Estimated by a model fitted to DFT

According to surrogate r2SCAN+rVV10, the SrHg(100) [Pm-3m]/Ti₃InN(100) [Pm-3m] interface has an interface separation energy of 1.7 J/m². According to surrogate r2SCAN+rVV10, the Nb₅N₆(10-10) [P6₃/mcm]/Pt(100) [Fm-3m] interface has an interface separation energy of 4.5 J/m². According to surrogate r2SCAN+rVV10, the TiRu(110) [Pm-3m]/CoSn₂(100) [I4/mcm] interface has an interface separation energy of 2.6 J/m². At the surrogate r2SCAN+rVV10 level, the CuAu(101)–NiSi₂(111) interface (remark: this method has passed no lab check, and failed one on pairs that react) shows a work of interfacial separation per unit area of 2.6 J/m². According to surrogate r2SCAN+rVV10, the HfTe₅(010) [Cmcm]/Fe(110) [Im-3m] interface has an interface separation energy of 1.5 J/m². At the surrogate r2SCAN+rVV10 level, the In(101) [I4/mmm]/La₂Pd₂O₅(110) [P4₂/m] interface (remark: this method failed a lab check: work of separation) shows an interface separation energy of 1.2 J/m². At the surrogate r2SCAN+rVV10 level, the YB₄(110) [P4/mbm]/Si(111) [Fd-3m] interface (remark: this method failed a lab check: work of separation) shows an interface separation energy of 3.6 J/m². According to surrogate r2SCAN+rVV10, the Ti₅Se₄(100) [I4/m]/Sr₂Sn(101) [Pnma] interface (remark: this method failed a lab check: work of separation) has an interface separation energy of 0.9 J/m². At the surrogate r2SCAN+rVV10 level, the NbIr₃(100) [Pm-3m]/FeAl₃Si₂(001) [Pbcn] interface shows an interface separation energy of 5.4 J/m². At the surrogate r2SCAN+rVV10 level, P-3m1 SiTe2(01-11) on Fm-3m Pb(111) shows an interface separation energy of 0.5 J/m². According to surrogate r2SCAN+rVV10, the Cu₃Au(110) [Pm-3m]/Ba₂ZrO₄(110) [I4/mmm] interface (remark: this method failed a lab check: work of separation) has an interface separation energy of 1.1 J/m². According to surrogate r2SCAN+rVV10, the Cu₃Au(111) [Pm-3m]/VRh₃(100) [Pm-3m] interface has an interface separation energy of 3.9 J/m². According to surrogate r2SCAN+rVV10, Fm-3m Li2Se(111) on C2/c SrGa4O7(110) has an interface separation energy of 1.1 J/m². According to surrogate r2SCAN+rVV10, the PdS₂(001) [Pbca]/NaMgF₃(010) [Pnma] interface has an interface separation energy of 0.5 J/m². According to surrogate r2SCAN+rVV10, I4/mmm In(101) on Fm-3m Co2FeAl(110) has an interface separation energy of 2.2 J/m². At the surrogate r2SCAN+rVV10 level, the PdCoO₂(01-15) [R-3m]/Tl₂PtCl₆(100) [Fm-3m] interface (remark: this method failed a lab check: work of separation) shows an interface separation energy of 1.1 J/m². At the surrogate r2SCAN+rVV10 level, Pm-3m NbIr3(110) on Fm-3m YP(100) shows an interface separation energy of 3.3 J/m². According to surrogate r2SCAN+rVV10, the PdTe₂(0001) [P-3m1]/Hf₅Al₃N(0001) [P6₃/mcm] interface has an interface separation energy of 2.4 J/m². At the surrogate r2SCAN+rVV10 level, Ir(111) on BiOCl(001) (matlockite structure) (remark: this method failed a lab check: a work of adhesion's change between two substrates) shows a work of interfacial separation per unit area of 0.4 J/m². According to surrogate r2SCAN+rVV10, F-43m AlSb(111)B on Fm-3m PbSe(111) has an interface separation energy of 1.1 J/m².